Estimated by a model fitted to DFT

monoclinic HfO2, nearest-neighbor pair of a Sc atom occupying a Hf site and Mo substituting for Hf / ML-HSE06 (remark: shallow levels aren't counted) / E(+2/+1) − E_VBM 0.14 eV
m-ZrO2, one Fe atom in an interstitial position immediately neighbouring the Cu_i defect / surrogate HSE06 / binding energy for Cu_i(-1) + Fe_i(0) → Cu_i–Fe_i(-1) 0.56 eV
InGaZnO4 (space group P2/m), Hf atom occupying a Ga site next to a Sc atom occupying a Ga site, an ordered alloy / estimated HSE06 / binding energy (positive if they attract) (Hf_Ga(+1) + Sc_Ga(0) → Hf_Ga–Sc_Ga(+1)) 0.15 eV
diamond, Au_C-Ni_i pair / ML-HSE06 / binding energy (positive if they attract) (Au_C(-2) + Ni_i(0) → Au_C–Ni_i(-2)) 3 eV